Surrogate-model predictions

HfW₂(111)/TmNiSb(100) interface / estimated r2SCAN+rVV10 (remark: this method failed a lab check: work of separation) / work of separation: 3.5 J/m²
Fm-3m PrH2(111) on P63/mcm Hf5Al3N(0001) / estimated r2SCAN+rVV10 / work of separation: 2.1 J/m²
PtSi(011)/hexagonal YSi₂(10-10) interface / estimated r2SCAN+rVV10 / work of separation: 1.9 J/m²
TaSb₂(10-1)/TiB(101) interface / estimated r2SCAN+rVV10 / work of separation: 2.9 J/m²
Fm-3m Pt(110) on Fm-3m CaS(100) / estimated r2SCAN+rVV10 (remark: this method failed a lab check: work of separation) / work of separation: 2.2 J/m²
SiS₂(110)/ZnGeP₂(100) interface / estimated r2SCAN+rVV10 / work of separation: 0.2 J/m²
P63/mmc Mo2GaC(0001) on P21 Te2O5(100) / estimated r2SCAN+rVV10 (remark: this method failed a lab check: work of separation) / work of separation: 3.7 J/m²
RuB₂(100)/Al(111) interface / estimated r2SCAN+rVV10 / work of separation: 2.9 J/m²
Be(0001)/BAs(110) interface / estimated r2SCAN+rVV10 (remark: this method failed a lab check: work of separation) / work of separation: 1.5 J/m²
monoclinic MoTe₂(001)/BaGeF₆(11-20) interface / estimated r2SCAN+rVV10 (remark: this method failed a lab check: work of separation) / work of separation: 0.2 J/m²
film of Rh(111) on TiC(110) (rock salt type) / estimated r2SCAN+rVV10 (remark: this method has passed no lab check, and failed one on pairs that react) / work of separation: 5.1 J/m²
PdCoO₂(0001)/RuGa₂(001) interface / estimated r2SCAN+rVV10 (remark: this method failed a lab check: work of separation) / work of separation: 5.1 J/m²
Fm-3m Al(111) on Fm-3m HfN(100) / estimated r2SCAN+rVV10 / work of separation: 1.8 J/m²
MgCu₂(100)/PbBrF(001) interface / estimated r2SCAN+rVV10 (remark: this method failed a lab check: work of separation) / work of separation: 0.5 J/m²
P41212 SiO2(100) on Fm-3m KI(110) / estimated r2SCAN+rVV10 / work of separation: 1.4 J/m²
Pd(100)/MgAl₂O₄(110) interface / estimated r2SCAN+rVV10 (remark: this method failed a lab check: work of separation) / work of separation: 1.4 J/m²